Surrogate-model predictions for possibly hypothetical materials (not simulated directly).

Calculations on MnSi on BeTe(001) with ML-r²SCAN with HSE06 band edges (remark: this method failed a lab check) yield an n-type barrier height of 1.97 eV.
Calculations on Zn$_{4}$SiS$_{6}$ (Cc) with ML-GW (G₀W₀@r²SCAN) yield an estimated E$_{g}$ of 3.97 eV.
Calculations on amorphous 71.4In$_{2}$O$_{3}$·21.4SnO$_{2}$·7.1Al$_{2}$O$_{3}$ with ML-r²SCAN+rVV10 (remark: a learned potential made the glass) yield a formation energy per atom of -1.89 eV per atom.
With ML-r²SCAN+rVV10, we obtain for a-Si$_{0.66}$Al$_{0.34}$O$_{1.331}$N$_{0.333}$ (remark: a learned potential made the glass) a formation energy per atom of -2.58 eV per atom.
Calculations on As$_{3}$PC$_{3}$NO$_{12}$ (P2$_{1}$) with ML-G0W0 with spin-orbit coupling yield an estimated E$_{g}$ of 5.50 eV.
Calculations on Sr5Li2Ta3AlSe7O8 (I4/mmm) with ML-r2SCAN meta-GGA (remark: without LO-TO splitting) yield an ω$_{max}$(Γ) of 914 cm-1.
Calculations on Cs2OsBr4Cl2 (I4/mmm) with ML-r²SCAN+rVV10 yield a m$_{e}$* of 11.4 m_0.
With ML-r²SCAN+rVV10 with HSE06 band edges, we obtain for rhombohedral Ba$_{3}$As$_{2}$O$_{8}$(0001)/monoclinic V$_{2}$O$_{5}$(001) a valence band offset of Ba$_{3}$As$_{2}$O$_{8}$ with respect to V$_{2}$O$_{5}$ of 1.80 eV.